Machine-learning estimates, not calculations

[estimated HSE06] HfO2 [P21/c], interstitial Ru atom carrying total charge +1, monoclinic: long-range migration barrier = 3.19 eV
[surrogate HSE06] β-Si3N4, Li_i interstitial beside a N vacancy: binding energy evaluated at the valence band's top = -1.28 eV